Estimated by a model fitted to DFT

crystal & symmetry & case & functional & remark & result \\
\hline
SiC & - & Hf_int carrying total charge +2, 3C & ML-predicted r2SCAN & - & energy barrier for diffusion (excluding formation) 1.97 eV \\
monoclinic ZrO2 & P21/c & nearest-neighbour configuration of Ba substituting for Zr and the C-on-O substitution & ML-estimated HSE06 & - & fixed-charge binding energy for Ba_Zr(-2) + C_O(+4) → Ba_Zr–C_O(+2) 3.06 eV \\
β-Ga2O3 & - & nearest-neighbour configuration of a single Cl interstitial and Mg at a site normally held by Ga & estimated HSE06 & shallow levels aren't counted & ε(+1/0) − E_V 0.58 eV \\
α-quartz SiO2 & P3221 & complex of substitutional arsenic on the silicon sublattice and beryllium at a silicon site & ML-HSE06 & shallow levels aren't counted & ε(+1/0) referenced to the valence band edge 1.06 eV \\
wurtzite GaN & - & single S atom replacing N with the Y-on-Ga substitution as its nearest neighbour & surrogate HSE06 & - & energy lowering upon pairing, S_N(+1) + Y_Ga(0) → S_N–Y_Ga(+1) -0.15 eV \\
α-Al2O3 & - & one As atom in place of a host O atom directly beside Hf on the Al sublattice & ML-estimated HSE06 & - & binding energy (positive if they attract) (As_O(-1) + Hf_Al(0) → As_O–Hf_Al(-1)) 0.67 eV \\
bulk 2H-MoS2 & - & nearest-neighbour pair of an extra N atom between lattice sites and the Sc-on-Mo substitution & ML-predicted HSE06 & shallow levels aren't counted & energy of the 0/-1 transition above the valence band top 0.51 eV \\
wurtzite AlN & - & single Sc atom replacing Al in the first coordination shell of the Y-on-Al substitution & ML-predicted HSE06 & shallow levels aren't counted & ε(0/-1) measured down from the conduction band edge 0.12 eV \\
InGaZnO4 & - & S_i^-2, ordered crystalline & ML-estimated r2SCAN & - & migration energy 1.13 eV \\
diamond cubic Si & - & Co_i-O_i pair & surrogate HSE06 & shallow levels aren't counted & transition level above valence band (+1/0) 1.11 eV \\
monoclinic HfO2 & - & nearest-neighbour pair of a single Ta atom replacing Hf and a single Ni interstitial & ML-estimated HSE06 & - & complex binding energy for total charge +1 0.26 eV \\
ZB InP & - & Mo substituting for In next to a single Si atom replacing In & ML-estimated HSE06 & shallow levels aren't counted & CBM-referenced depth of ε(+2/+1) 0.49 eV \\
HfZrO4 & Pc & nearest-neighbour configuration of the Mn-on-Hf substitution and La occupying one Zr site, an ordered alloy & ML-estimated HSE06 & shallow levels aren't counted & transition level above valence band (-1/-2) 2.05 eV \\
LaAlO3 & - & interstitially diffusing Pt carrying total charge +2, rhombohedral & ML-r2SCAN & - & migration barrier 2.19 eV \\
TiO2 & P42/mnm & interstitially diffusing Fe in charge state +3, rutile & ML-r2SCAN & - & kinetic barrier to long-range diffusion 1.05 eV \\
cubic diamond (C) & - & nearest-neighbor pair of interstitial K and a S atom occupying a C site & ML-HSE06 & shallow levels aren't counted & E(+3/+2) − E_VBM 1 eV \\
AlAs & F-43m & interstitial Mo diffusion, zinc-blende, charge +3 & ML-HSE06 & - & migration barrier 1.88 eV \\
ZrSiO4 & I41/amd & Hf on Si's site next to P on Si's site & ML-estimated HSE06 & - & binding energy for Hf_Si(0) + P_Si(-1) → Hf_Si–P_Si(-1) 0.49 eV \\
zinc-blende Si0.5Ge0.5 & - & vanadium interstitial adjacent to silicon-site barium, an ordered alloy & estimated DFT-HSE06 & - & binding energy (positive if they attract) (Fermi level at mid-gap) 1.22 eV \\
hexagonal BN & - & Cr_i interstitial beside As at a N site & ML-estimated HSE06 & - & complex binding energy, As_N(0) + Cr_i(-1) → As_N–Cr_i(-1) 1.45 eV \\
SnO2 & P42/mnm & interstitial Zr, q = +2, rutile & surrogate r2SCAN & - & migration barrier 1.55 eV \\
zinc-blende GaAs & - & complex of a niobium atom occupying a gallium site and nickel at a gallium site & ML-predicted HSE06 & - & complex binding energy with E_F at the valence band's top 0.3 eV \\
hexagonal La2O3 & - & substitutional S on the O sublattice next to an O_i interstitial & ML-HSE06 & - & binding energy (positive if they attract) (S_O(+4) + O_i(0) → S_O–O_i(+4)) 2.83 eV \\
wurtzite ZnO & P63mc & Mo on Zn's site next to Na on Zn's site & estimated HSE06 & shallow levels aren't counted & position of the +2/+1 level above the VBM 1.28 eV \\